Calculated results with some random noise added

{"compound": "C", "space_group": "Fd-3m, No. 227", "system": "substitutional sulfur atom next to a substitutional tin atom", "method": "approximate HSE06", "remark": "S_C–Sn_C(0) has rearranged away from the named sites; the host may rearrange around S_C–Sn_C(0); S_C–Sn_C(0) may not be converged", "transition level above valence band (+1/0) [eV]": 3.19}
{"compound": "alpha-quartz SiO2", "system": "silicon-site hafnium next to the hydrogen interstitial", "method": "approximate HSE06", "transition level above valence band (+1/-1) [eV]": 4.96}
{"compound": "HfSiO4", "space_group": "I41/amd", "system": "Y on Hf's site", "method": "approximate HSE06", "transition level above valence band (0/-1) [eV]": 0.55}
{"compound": "diamond cubic Si", "space_group": "Fd-3m, No. 227", "system": "substitutional sulfur atom next to the carbon interstitial", "method": "approximate HSE06", "remark": "S_Si–C_i(0) can rearrange into a lower defect; S_Si–C_i(0) has rearranged away from the named sites; S_Si–C_i can rearrange into a lower defect", "transition level above valence band (+1/0) [eV]": -0.24}
{"compound": "4H-SiC", "space_group": "P63mc, No. 186", "system": "carbon-on-silicon antisite defect next to carbon-site sulfur", "method": "approximate HSE06", "remark": "C_Si–S_C can rearrange into a lower defect", "transition level above valence band (+1/0) [eV]": 2.55}
{"compound": "cassiterite (SnO2)", "system": "tin-site aluminum next to tin-site gallium", "method": "approximate HSE06", "transition level above valence band (-1/-2) [eV]": 1.35}
{"compound": "theta-Al2O3", "system": "oxygen-site nitrogen next to an oxygen-site vacancy", "method": "approximate HSE06", "remark": "a lower state of N_O–v_O(+2) may be missing", "transition level above valence band (+2/+1) [eV]": 1.03}
{"compound": "2H-MoS2", "space_group": "P63/mmc", "system": "Cl on S's site next to Cl on S's site", "method": "approximate HSE06", "transition level above valence band (+1/0) [eV]": 0.31}
{"compound": "α-CaF2", "system": "fluorine-site oxygen next to calcium-site yttrium", "method": "approximate HSE06", "remark": "the host may rearrange around O_F–Y_Ca(+2)", "transition level above valence band (+2/+1) [eV]": 1.43}
{"compound": "o-HfO2", "space_group": "Pca21, No. 29", "system": "hafnium–oxygen divacancy", "method": "approximate HSE06", "remark": "v_Hf–v_O(-4) may not be converged; v_Hf–v_O(-6) may not be converged", "transition level above valence band (-4/-6) [eV]": 5.41}
{"compound": "β-Si3N4", "space_group": "P63/m", "system": "C on Si's site next to O on N's site", "method": "approximate HSE06", "remark": "some electrons of C_Si–O_N(-3) may be the host's own", "transition level above valence band (-2/-3) [eV]": 5.37}
{"compound": "zinc-blende InP", "space_group": "F-43m, No. 216", "system": "phosphorus-site carbon next to an indium-site vacancy", "method": "approximate HSE06", "remark": "C_P–v_In(0) can rearrange into a lower defect; C_P–v_In can rearrange into a lower defect", "transition level above valence band (0/-3) [eV]": 1.57}
{"compound": "α-quartz GeO2", "space_group": "P3121", "system": "Si on Ge's site next to a vacancy of Ge", "method": "approximate HSE06", "remark": "the host may rearrange around Si_Ge–v_Ge(-2); Si_Ge–v_Ge(-4) may not be converged; Si_Ge–v_Ge can rearrange into a lower defect", "transition level above valence band (-2/-4) [eV]": 4.26}
{"compound": "wurtzite ZnO", "space_group": "P63mc, No. 186", "system": "zinc-site silver next to the hydrogen interstitial", "method": "approximate HSE06", "transition level above valence band (+1/0) [eV]": 0.55}
{"compound": "wurtzite GaN", "space_group": "P63mc, No. 186", "system": "gallium-site beryllium", "method": "approximate HSE06", "transition level above valence band (0/-1) [eV]": 0.21}
{"compound": "cuprite (Cu2O)", "system": "oxygen-site chlorine next to copper-site zinc", "method": "approximate HSE06", "remark": "Cl_O–Zn_Cu(+2) is lower with its parts further apart", "transition level above valence band (+2/+1) [eV]": -0.15}
{"compound": "cubic BAs", "space_group": "F-43m, No. 216", "system": "arsenic-on-boron antisite defect next to boron-site silicon", "method": "approximate HSE06", "transition level above valence band (+3/+2) [eV]": 1.03}
{"compound": "hexagonal La2O3", "space_group": "P-3m1, No. 164", "system": "lanthanum-site silicon next to an oxygen-site vacancy", "method": "approximate HSE06", "transition level above valence band (+3/+2) [eV]": 3.84}
{"compound": "rhombohedral AlLaO3", "system": "lanthanum-site calcium next to aluminum-site magnesium", "method": "approximate HSE06", "remark": "the host may rearrange around Ca_La–Mg_Al(+1)", "transition level above valence band (+1/0) [eV]": 0.69}
{"compound": "2H-AlN", "system": "aluminum-site germanium next to nitrogen-site oxygen", "method": "approximate HSE06", "transition level above valence band (0/-2) [eV]": 5.24}
{"compound": "diamond-cubic Ge", "system": "substitutional gallium atom next to a substitutional gallium atom", "method": "approximate HSE06", "remark": "Ga_Ge–Ga_Ge(-1) may not be converged", "transition level above valence band (-1/-2) [eV]": -0.21}
{"compound": "zinc-blende CdTe", "system": "tellurium-site arsenic next to tellurium-site chlorine", "method": "approximate HSE06", "remark": "the host may rearrange around As_Te–Cl_Te(+2)", "transition level above valence band (+2/0) [eV]": -0.38}
{"compound": "anatase TiO2", "space_group": "I41/amd, No. 141", "system": "titanium-site aluminum next to the hydrogen interstitial", "method": "approximate HSE06", "transition level above valence band (+1/0) [eV]": 1.14}
{"compound": "c-BN", "system": "nitrogen-site oxygen next to a nitrogen-site vacancy", "method": "approximate HSE06", "remark": "O_N–v_N(-2) can rearrange into a lower defect; O_N–v_N(-2) has rearranged away from the named sites; O_N–v_N can rearrange into a lower defect; at or just beyond a band edge in HSE06", "transition level above valence band (0/-2) [eV]": 5.67}
{"compound": "MgO", "space_group": "Fm-3m", "system": "B on Mg's site next to a vacancy of O", "method": "approximate HSE06", "remark": "B_Mg–v_O can rearrange into a lower defect", "transition level above valence band (+1/0) [eV]": 5.46}
{"compound": "beta-Ga2O3", "system": "gallium-site vacancy", "method": "approximate HSE06", "remark": "the host may rearrange around v_Ga(-2); v_Ga can rearrange into a lower defect", "transition level above valence band (-2/-3) [eV]": 1.99}
{"compound": "bixbyite In2O3", "space_group": "Ia-3, No. 206", "system": "oxygen-site nitrogen next to indium-site titanium", "method": "approximate HSE06", "transition level above valence band (+3/+2) [eV]": 1.47}
{"compound": "ZrHfO4", "space_group": "Pc, No. 7", "system": "hafnium-site scandium next to hafnium-site tantalum, alloy with ordered site occupancy", "method": "approximate HSE06", "transition level above valence band (0/-1) [eV]": 4.65}
{"compound": "α-SnO", "space_group": "P4/nmm", "system": "In on Sn's site next to N on O's site", "method": "approximate HSE06", "transition level above valence band (0/-1) [eV]": 0.21}
{"compound": "sphalerite ZnSe", "system": "zinc-site aluminum next to the hydrogen interstitial", "method": "approximate HSE06", "transition level above valence band (+2/0) [eV]": 1.29}
{"compound": "zinc-blende AlAs", "space_group": "F-43m, No. 216", "system": "aluminum-site beryllium next to an aluminum-site vacancy", "method": "approximate HSE06", "remark": "Be_Al–v_Al can rearrange into a lower defect", "transition level above valence band (-3/-4) [eV]": 1.9}
{"compound": "zinc-blende GaAs", "system": "arsenic-on-gallium antisite defect next to gallium-site zinc", "method": "approximate HSE06", "transition level above valence band (+1/0) [eV]": 0.72}